Within ML-r2SCAN+U, CdCr2VO6 (space group R3) is found to have a vibrational Helmholtz free energy at 1000 K of -185 meV atom⁻¹.

GeTm2S4 (space group Pnma) was studied in ML-DFT-r2SCAN, where its vibrational Helmholtz free energy at 1000 K equals -403 meV atom⁻¹.

Within ML-DFT-r2SCAN, Ag1 S1 Se1 Sm1 (space group P21) is found to have a vibrational Helmholtz free energy at 1000 K of -465 meV atom⁻¹.

Within ML-r2SCAN+U, Ca2MnZrO6 (space group P21/c) is found to have a vibrational Helmholtz free energy at 1000 K of -207 meV atom⁻¹.

Within ML-r2SCAN+rVV10, Ga2 Mg2 Se5 (space group P2/m) is found to have a vibrational Helmholtz free energy at 1000 K of -403 meV atom⁻¹.

Ba1 O7 Si2 Sr1 Zn1 (space group P21) was studied in ML-DFT-r2SCAN, where its vibrational Helmholtz free energy at 1000 K equals -212 meV atom⁻¹.

PrCoAl3 (space group I4mm) was studied in ML-DFT-r2SCAN, where its vibrational Helmholtz free energy at 1000 K equals -337 meV atom⁻¹.

Within ML-DFT-r2SCAN, La2CrTeO8 (space group Cmmm) is found to have a vibrational Helmholtz free energy at 1000 K of -232 meV atom⁻¹.

Within ML-DFT-r2SCAN, C4 Ge1 Si3 (space group I-42m) is found to have a vibrational Helmholtz free energy at 1000 K of -74 meV atom⁻¹.

Within ML-DFT-r2SCAN, Cr4 Ni2 P2 S15 (space group P-3m1) is found to have a vibrational Helmholtz free energy at 1000 K of -283 meV atom⁻¹.

Within ML-DFT-r2SCAN, B2 O12 Rb3 Ta3 (space group P-62m) is found to have a vibrational Helmholtz free energy at 1000 K of -230 meV atom⁻¹.

Within ML-r2SCAN+rVV10, Sb3 Ta2 (space group C2/m) is found to have a vibrational Helmholtz free energy at 1000 K of -436 meV atom⁻¹.